compound, symmetry, functional, Poisson's ratio
Ca2MnAl3V3Sb6, I-4m2, ML-r²SCAN, 0.259
Rh3GeB, "P2_1/m, #11", ML-r²SCAN, 0.373
Sc8Hf, "C2/m, #12", ML-r²SCAN, 0.263
BiPtAc2Sb, "P-6m2, #187", ML-r²SCAN, 0.307
In7Pd2Y, "I4/mmm, #139", ML-r²SCAN, 0.299
AuAl3LaB, "P6/mmm, #191", ML-r²SCAN, 0.250
Rh6CaSiGe3, "I4mm, #107", ML-r²SCAN, 0.318
TaHfN4, "Immm, #71", ML-r²SCAN, 0.315
GaNi3Pr4, "R-3m, #166", ML-r²SCAN, 0.363
Mg3SbBa2, "Cmmm, #65", ML-r²SCAN, 0.238
Ga4Zn3PdLa2, "P3m1, #156", ML-r²SCAN, 0.296
Ca3Au4Al2, C2/m, ML-r²SCAN, 0.342